ML estimates for known or invented materials (not first-principles results)

With ML-HSE06 hybrid DFT, we obtain for F on Se's site in BaSe3 in P-421m (remark: further charges may be stable) a (-/0) defect level above the top of the valence band of 0.72 eV. Calculations on amorphous Si87La13 oxynitride with 29% N with an ML model of a learned potential yield a mass density (ρ) of 3.12 g/cc. Calculations on ML WSi2N4 contacted by Ru(10-10) with ML-r2SCAN+rVV10 with HSE06 band edges (remark: this method failed a lab check) yield a barrier height ΦBn of 0.64 eV. Calculations on Mg4Cu3F12 in Im-3 with ML-HSE06 hybrid DFT yield an estimated bandgap energy of 0.00 eV. With ML-r2SCAN meta-GGA, we obtain for F in the Al matrix (T = 550 K) a free energy change per solute atom on segregation from the bulk to grain boundaries of -0.76 eV. With ML-r2SCAN+rVV10 with HSE06 band edges, we obtain for a ScB2(11-20) [P6/mmm]/HfO2(100) [P42/nmc] stack (remark: this method failed a lab check) a barrier height ΦBn of 1.99 eV. With ML-r2SCAN+rVV10 with HSE06 band edges, we obtain for a Cu self-interstitial (Cu_i) in CuHoS2 in Pnma (remark: further charges may be stable; 4f levels left out) a (-/0) defect level above the top of the valence band of 2.61 eV. With ML-r2SCAN+rVV10, we obtain for V2Cs4Se7 in C2/m an estimated bandgap energy of 1.03 eV. With ML-HSE06 on a learned potential's paths, we obtain for Ca vacancy diffusion in CaGe2O5 in C2/c (ion charge: 2, path: the easiest) an Em of 3.27 eV. With ML-HSE06 with spin–orbit coupling, we obtain for the junction between Si1−xGex (x = 0.5) and Si1−xGex (x = 0.65625), (001) orientation, at the in-plane lattice constant of Ge (remark: this method failed a lab check) a barrier height for electrons going from the first layer to the second layer of 0.15 eV. Calculations on CH2CoO3 in R-3 with ML-r2SCAN+U and HSE06 yield an electronic contribution to the dielectric constant of 2.52. With ML-HSE06 with spin–orbit coupling, we obtain for the junction between In0.25Ga0.75As0.1875P0.8125 and InxGa1−xP (x = 0.5625), (001) orientation, at the in-plane lattice constant of GaAs (remark: this method failed a lab check) a barrier height for electrons going from the first layer to the second layer of -0.11 eV.